Within ML-r2SCAN with HSE06 band edges, GaAs (110) with a Zr₂Ga overlayer (remark: this method failed a lab check) is found to have a Schottky barrier Φ_n of 0.47 eV.

The N_{S} defect in CuNbS₃ (space group Pnma) was studied in ML-r2SCAN with HSE06 band edges (remark: further charges may be stable), where its (0/−1) acceptor level above the valence band equals 0.08 eV.

Within ML-r2SCAN on a learned potential's paths, migration of the zinc vacancy in O₄PbZn₂ (space group Imma) (ion charge: 2, path: the easiest) is found to have a diffusion energy barrier of 0.46 eV.

the Sn (100)/CuAl (001) interface, lattice match 2 was studied in ML-r2SCAN+rVV10 (remark: this method failed a lab check), where its work of separation equals 1.90 J m-2.

Within ML-r2SCAN+rVV10 with HSE06 band edges, Pt (111) on ZrSiO₄ (100) is found to have a Schottky barrier Φ_n of 2.81 eV.

Within ML-r2SCAN meta-GGA, the H impurity in Mo at T = 750 K is found to have a GB segregation free energy of -0.82 eV.

MgSiO3 (space group P21/c) was studied in ML-r2SCAN meta-GGA (remark: without LO-TO splitting), where its highest phonon wavenumber at q = 0 (without LO–TO splitting) equals 1093 cm-1.

Within ML-r2SCAN+U, the neutral V_{As} defect in iron(III) arsenate (FeAsO₄) (space group Cmcm) (arsenic-rich environment) is found to have a formation enthalpy of 8.44 eV.

Within ML-r2SCAN+rVV10 with HSE06 band edges, LaLuO₃ (100) on trigonal La₂O₃ (0001) is found to have a valence band lineup (film measured from the substrate) of -0.10 eV.

Within ML-r2SCAN+rVV10 with HSE06 band edges, R-3m RbLuS2(0001) on R3m Sb2TeSe2(0001) is found to have a valence band lineup (film measured from the substrate) of 0.56 eV.

potassium tetrafluorochlorate(III) (KClF₄) (space group I4/mcm) was studied in ML-r2SCAN meta-GGA, where its effective hole mass equals 21.2 m_0.

Within ML-r2SCAN+rVV10, BaSnS2 (space group C2/c) (remark: without LO-TO splitting) is found to have a highest phonon wavenumber at q = 0 (without LO–TO splitting) of 285 cm-1.